1. tetragonal YPt$_{4}$Cr$_{15}$ (space group No. 123), (100) surface: ML-r2SCAN work function 4.00 eV